Surrogate-model predictions

## 4H-SiC [P63mc], As_C substitutional defect and the O-on-C substitution side by side
ML-predicted HSE06 results
fixed-charge binding energy (q = +1): 1.06 eV

## monoclinic HfO2 [P21/c], complex of cadmium in place of one hafnium atom and the oxygen vacancy
surrogate HSE06 results
binding energy (positive if they attract) (between neutral defects): 7.31 eV

## θ-Al2O3, complex of substitutional F on the O site and substitutional Ta on the Al site at nearest-neighbour separation
ML-estimated HSE06 results
remark: shallow levels aren't counted
position of the -2/-3 level above the VBM: 6.54 eV